# Properties predicted by machine learning for real and hypothetical materials

With ML-r2SCAN+rVV10, we obtain for Sr4GeSiS8 [Pmc21] (temperature: 300) an isotope-pure κph at room temperature, averaged over directions (BTE, r2SCAN) of 0.8 W m⁻¹ K⁻¹.
With ML-r2SCAN meta-GGA, we obtain for Zn2PdO4 [P4122] (temperature: 300) an isotope-pure κph at room temperature, averaged over directions (BTE, r2SCAN) of 18 W m⁻¹ K⁻¹.
Calculations on CsAl3GeSb2 [Pnnm] (temperature: 300) with ML-r2SCAN meta-GGA yield an isotope-pure κph at room temperature, averaged over directions (BTE, r2SCAN) of 2.8 W m⁻¹ K⁻¹.
With ML-r2SCAN+U, we obtain for C4H12N6O4S2 [C2/c] (300 K) a κ_lat without phonon-isotope scattering of 2.0 W m⁻¹ K⁻¹.
Calculations on BePt4S5 [Ibam] with ML-r2SCAN meta-GGA yield an isotope-pure κph at room temperature, averaged over directions (BTE, r2SCAN) of 32 W m⁻¹ K⁻¹.
With ML-r2SCAN meta-GGA, we obtain for Na3Sr2PaO6 [C2/m] (300 K) a κ_lat without phonon-isotope scattering of 3.2 W m⁻¹ K⁻¹.
Calculations on CaLaCrO4 [I4mm] (300 K) with ML-r2SCAN+U yield a κ_lat without phonon-isotope scattering of 5 W m⁻¹ K⁻¹.
Calculations on HgCd4Te5 [I-4m2] (at 300 K) with ML-r2SCAN+rVV10 yield a κ_lat without phonon-isotope scattering of 1.2 W m⁻¹ K⁻¹.
With ML-r2SCAN meta-GGA, we obtain for SrPt2N3 [P21/c] (300 K) a κ_lat without phonon-isotope scattering of 4 W m⁻¹ K⁻¹.
Calculations on CsLa2O2(AsO4) [P-1] (temperature: 300) with ML-r2SCAN meta-GGA yield an isotope-pure κph at room temperature, averaged over directions (BTE, r2SCAN) of 2.0 W m⁻¹ K⁻¹.
Calculations on NaCrSi4F10 [P4/ncc] (at 300 K) with ML-r2SCAN+U yield a κ_lat without phonon-isotope scattering of 1.0 W m⁻¹ K⁻¹.
With ML-r2SCAN+rVV10, we obtain for CsYbS2 [P63/mmc] (300 K) a κ_lat without phonon-isotope scattering of 5 W m⁻¹ K⁻¹.
Calculations on SrLuCuSeS2 [Cmcm] (300 K) with ML-r2SCAN meta-GGA yield a κ_lat without phonon-isotope scattering of 2.5 W m⁻¹ K⁻¹.
Calculations on Sr3TiO5 [P4/mmm] (300 K) with ML-r2SCAN meta-GGA yield a κ_lat without phonon-isotope scattering of 2.6 W m⁻¹ K⁻¹.
Calculations on Rb11SbTe4 [I4/m] with ML-r2SCAN+rVV10 yield an isotope-pure κph at room temperature, averaged over directions (BTE, r2SCAN) of 0.5 W m⁻¹ K⁻¹.
Calculations on LaPdSbO6 [P-31c] (300 K) with ML-r2SCAN+U yield a κ_lat without phonon-isotope scattering of 8 W m⁻¹ K⁻¹.